Values estimated by a neural network for materials that may not exist (not calculations).

We ran ML-DFT (r2SCAN) on the (010) Ti6Sc18HfCaK3N29 surface in P21 and found that its surface energy is 1.19 J/m². When LaBaNaBr6 in P-31c is calculated with ML-r2SCAN+rVV10, the hole mass is 4.9 m_e. We ran ML-DFT (r2SCAN) on the (100) surface of Cu4Zn4NiO9 in C2/m and found that its surface energy is 0.74 J/m². When GeP2S5 in Pnma is calculated with ML-DFT (PBEsol), the energy of formation is -0.19 eV per atom. When AgSnCl3 in P21/m is calculated with ML-r2SCAN+rVV10, the energy of formation is -0.97 eV per atom. We ran ML-r2SCAN with hybrid band edges on amorphous Be0.9Tb0.1O1.05 on 4H-SiC (remark: a learned potential made the glass; this method failed a lab check; 4f levels left out) and found that its electron barrier is 1.70 eV. When bilayer Ni2PTe2 is calculated with ML-r2SCAN+rVV10 (remark: this method failed a lab check), the work of separation is 0.361 J/m². We ran an ML model of the study of a defect (r2SCAN, against HSE06's band edges) on V_Cu in ScCu2YO2S2 in P3m1 (remark: further charges may be stable) and found that its defect's formation energy in mid-gap, under the growth that favours it is -0.55 eV. We ran ML-r2SCAN+rVV10 on the (010) CdMg2O3 surface in Cc (from the bulk band edges) and found that its ionization potential is 5.97 eV. We ran ML-r2SCAN+rVV10 on a-Se-Ge-Te-As (33 at.% Ge, 12 at.% Te and 9 at.% As, balance Se) (remark: a learned potential made the glass) and found that its formation energy is -0.10 eV/atom. We ran an ML model of a dielectric-dependent hybrid with spin–orbit coupling on La0.5Y0.5Al0.75In0.25O3/KNbO3 on GdScO3(001) (remark: this method failed a lab check) and found that its electron barrier from the first layer into the second is -3.56 eV. We ran ML-DFT (r2SCAN) on Sc3MnB6 in P6322 and found that its shear modulus is 155 GPa. When amorphous germanium aluminum oxide (Ge0.82Al0.18O1.91) is calculated with ML-r2SCAN+rVV10 (remark: a learned potential made the glass), the density is 3.59 g/cm³. We ran ML-HSE06 with spin–orbit coupling on the In0.3125Al0.6875As0.125Sb0.875–In0.5Al0.5As0.75Sb0.25 heterointerface, (001) orientation, at the in-plane lattice constant of GaAs (remark: this method failed a lab check) and found that its hole barrier from the first layer into the second is 0.58 eV. We ran ML-hybrid DFT (HSE06) on H_i in TiVO7N in P21/m (remark: further charges may be stable) and found that its transition level above valence band (+1/0) is 2.22 eV. When the interchange of one Np atom and one Ta atom in TaNpS2 in P63/mmc (charge: 0) is calculated with ML-DFT (r2SCAN), the energy to exchange two nearby atoms is 3.26 eV.